Rb$_2$SiB$_2$S$_7$ (space group P6$_3$/mmc) | ML-r2SCAN shifted to the HSE06 gap | α$_{dir}$(589 nm): 0.0 per μm
In$_7$S$_{10}$ (space group R32), evaluated at temperature T = 300 K | ML-r2SCAN+rVV10 | four-phonon share of heat-carrying phonon scattering in per cent: 16.5